A fitted model's guesses for real and hypothetical materials.

| Formula | Method | Remark | CBO (In0.1875Al0.8125P − GaAs0.875P0.125) [eV] |
|---|---|---|---|
| GaAsP (P content 12.5%)–InAlP (In content 18.75%) heterointerface grown on GaP(001) | ML-HSE06 + SOC | this method failed a lab check | -0.49 |